Machine-learning estimates, not calculations

| formula | symmetry | system | method | result |
|---|---|---|---|---|
| 4H-SiC | - | F on the Si sublattice and a single F atom replacing Si side by side | surrogate HSE06 | binding energy associated with F_Si(+1) + F_Si(+2) → F_Si–F_Si(+3) 1.32 eV |
| In2O3 | Ia-3 | N substituting O and migrating via a O vacancy with charge -1, bixbyite | estimated r2SCAN | energy barrier for diffusion (excluding formation) 2.32 eV |